ML-r2SCAN meta-GGA gives monoclinic Y4ZrN5 [C2/m, #12] a predicted band gap of 0.00 eV.
ML-r2SCAN meta-GGA predicts that a neutral vacancy on the Ru sublattice in orthorhombic W4RuPt3 [Pmm2, #25] (under ruthenium-rich conditions) has a defect formation energy of 2.84 eV.
ML-r2SCAN meta-GGA predicts that Sc2Zr4B3F3 [C2/c] has a plasma energy ħω_p of 2.38 eV.
ML-r²SCAN+rVV10 predicts that the (1 1 1) surface of monoclinic Sr2ZnBiN [P21/m, #11] has a VBM depth below vacuum of 3.54 eV.
ML-r²SCAN+rVV10 predicts that monoclinic barium metatantalate [C2, #5] has a bulk modulus B0 of 122 GPa.
ML-r²SCAN+rVV10 predicts that orthorhombic Ti3VPtCO12 [Pmn21, #31] has a formation enthalpy of -2.42 eV/atom.
ML-r²SCAN+rVV10 gives Mg(10-11) [P63/mmc]/BaMgF4(010) [Cmc21] (remark: this method failed a lab check) an interface separation energy of 0.40 J/m2.
ML-r2SCAN meta-GGA gives orthorhombic La2GeB2O8 [Pmm2, #25] an average electron effective mass of 1.29 m0.
ML-r²SCAN+rVV10 with HSE06 band edges gives P42/mnm TaO2(100) on I41/amd TiO2(101) (remark: this method failed a lab check) an electron injection barrier of 0.07 eV.
ML-r2SCAN meta-GGA predicts that tetragonal Ca2Ag3Ga4Al [P-4m2, #115] has a predicted band gap of 0.00 eV.
an ML model of a dielectric-dependent hybrid+SOC gives BaTi0.5Ge0.5O3/BaSnO3 on SrTiO3(001) (remark: this method failed a lab check) an electron barrier from the first layer into the second layer of -1.40 eV.
ML-r²SCAN+rVV10 predicts that monoclinic Ag2Be2SnS5 [P21/c, #14] (T = 300 K) has a monoisotopic lattice thermal conductivity of 0.96 W/m·K.
ML-HSE06 hybrid DFT predicts that monoclinic MnTiSiO5 [C2/c, #15] has an optical dielectric constant of 4.11.
ML-RPBE gives the (0 0 1) surface of tetragonal LaNiZn3 [I4mm, #107] a hydrogen adsorption energy calculated with the RPBE functional of -0.32 eV.
ML-r2SCAN meta-GGA predicts that an Y5Ge3/CdS(000-1) Schottky junction has an interfacial energy of -2.13 J/m2.
ML-r2SCAN meta-GGA predicts that a neutral vacancy on the S sublattice in monoclinic V6CS2 [C2/m, #12] (under sulfur-rich conditions) has a defect formation energy of 3.36 eV.